* Be (space group P4132), neutral Be vacancy, Be-rich: ML-DFT (r2SCAN) change in net magnetisation -0.01 μ_B
* tetragonal NiAs<sub>2</sub>O<sub>6</sub> (space group No. 136), neutral Ni monovacancy (V<sub>Ni</sub>), Ni-rich: ML-r²SCAN+U change in net magnetisation 0.40 μ_B
* hexagonal RbGe<sub>3</sub>TaO<sub>9</sub> (space group No. 188), neutral Rb monovacancy (V<sub>Rb</sub>), Rb-rich: ML-DFT (r2SCAN) change in net magnetisation 0.96 μ_B
* low-temperature Mn<sub>4</sub>Al<sub>11</sub>, neutral Al monovacancy (V<sub>Al</sub>), Al-rich: ML-DFT (r2SCAN) change in net magnetisation 0.19 μ_B